compound & symmetry & method & ordinary-ray index of refraction at a wavelength of 589 nm \\
\hline
BeLiN & R3m & ML-r2SCAN shifted to the HSE06 gap & 2.07 \\
AcAsOSr & P4/nmm & ML-r2SCAN shifted to the HSE06 gap & 3.08 \\
BaBiHMg & P3m1 & ML-r2SCAN shifted to the HSE06 gap + SOC & 3.99 \\
BaLi$_2$O$_7$Ta$_2$ & I4/mmm & ML-r2SCAN shifted to the HSE06 gap + SOC & 2.09 \\
AgInBeBr6 & P312 & ML-r2SCAN+rVV10 shifted to the HSE06 gap & 2.06 \\
GeP$_2$Se$_6$ & R3 & ML-r2SCAN+rVV10 shifted to the HSE06 gap & 3.64 \\
SiTe2 & I-42d & ML-r2SCAN+rVV10 shifted to the HSE06 gap & 3.37 \\
CsF$_6$KTc & P$\bar{3}$1c & ML-r2SCAN shifted to the HSE06 gap & 1.47 \\
BaCl$_9$Cs$_3$Ge$_2$ & P$\bar{3}$m1 & ML-r2SCAN+rVV10 shifted to the HSE06 gap & 2.02 \\
BaLi$_2$O$_4$Si & I$\bar{4}$2m & ML-r2SCAN shifted to the HSE06 gap & 1.73 \\
KMo$_4$NaRb$_6$Se$_{16}$ & P$\bar{3}$m1 & ML-r2SCAN+rVV10 shifted to the HSE06 gap & 3.15 \\
Ag$_3$Na$_3$P$_2$ & R$\bar{3}$m & ML-r2SCAN shifted to the HSE06 gap & 3.99 \\
As$_2$NiO$_4$ & P4$_2$/mbc & ML-r2SCAN+U shifted to the HSE06 gap & 2.05 \\
CeCr(SbO4)2 & P-3m1 & ML-r2SCAN+U shifted to the HSE06 gap & 1.94 \\
Li$_2$O$_7$Pa$_2$Sr & I4/mmm & ML-r2SCAN shifted to the HSE06 gap + SOC & 1.93 \\
Bi$_3$Cl$_7$Te & P3m1 & ML-r2SCAN+rVV10 shifted to the HSE06 gap & 2.48 \\
LaO$_2$SSc & P4mm & ML-r2SCAN shifted to the HSE06 gap & 2.17 \\
Ag$_2$Br$_{14}$Ga$_2$Mn$_2$Sn & R$\bar{3}$ & ML-r2SCAN+U+rVV10 shifted to the HSE06 gap & 2.15 \\
AlCaF$_6$In & P312 & ML-r2SCAN+U shifted to the HSE06 gap & 1.57 \\
FrNaTe & P4/nmm & ML-r2SCAN shifted to the HSE06 gap + SOC & 2.31 \\
MgO$_9$Pa$_2$Ra$_3$ & P$\bar{3}$m1 & ML-r2SCAN shifted to the HSE06 gap + SOC & 1.99 \\
Bi$_2$FeLiO$_6$ & R3 & ML-r2SCAN+U shifted to the HSE06 gap & 2.90 \\
C$_4$HgO$_{12}$Zn$_3$ & R32 & ML-r2SCAN shifted to the HSE06 gap & 1.89 \\
GaMg$_3$O$_6$Rh & R3m & ML-r2SCAN shifted to the HSE06 gap & 1.99 \\